Approximate values: calculated results with some random noise added.

In approximate r2SCAN+rVV10 with HSE06 band edges, the conduction band lineup (SrHCl measured from ZnIn2Se4) associated with SrHCl (001) on ZnIn2Se4 (100) is 3.2 eV.
For reference, the approximate PBE0 binding energy Eb for S_O^2+ + Y_Hf^1- ⇌ (S_O-Y_Hf)^1+ (energy released on pairing) for Y substituting for Hf next to S substituting for O in m-hafnium(IV) oxide (remark: a level of S_O–Y_Hf may be missing) is 0.61 eV.
[approximate r2SCAN] The solute-vacancy binding energy (positive = attractive) for Ta migration by the vacancy mechanism in W (Im-3m, bcc, on W's site, paired with a vacancy of W) is 0.1 eV.
Evaluating the migration barrier within the (0 0 1) plane for As interstitial migration in gallium mononitride (GaN) (charge state +3) with approximate HSE06 gives 1.2 eV.
For O in an interstitial position next to B substituting for Si in β-trisilicon tetranitride (P63/m) (remark: the host may rearrange around B_Si–O_i(-3); B_Si–O_i can rearrange into a lower defect), the metastable transition level ε(2-/3-) measured from the VBM expected from approximate HSE06 is 2.13 eV.
For reference, the approximate r2SCAN+rVV10 with HSE06 band edges valence band lineup (PtSSe measured from InSe) for InSe on PtSSe (remark: this method failed a lab check: barrier for holes) is 0.3 eV.
Question: For the B-for-Si substitution in layer 1 of a-Ni0.50Si0.50/Si interface sample 4 (site 4, NN: 2 Ni + 2 Si), what is the shift in the Schottky barrier for electrons in approximate r2SCAN (VASP, relaxed)? Answer: about 0.1 eV.
